Approximate values from a learned model for possibly hypothetical materials (not calculations)

With ML-r2SCAN meta-GGA, we obtain for Ba2Au6In (space group No. 164) a maximum ρλ over the transport axes of 25.2 ×10⁻¹⁶ Ω m².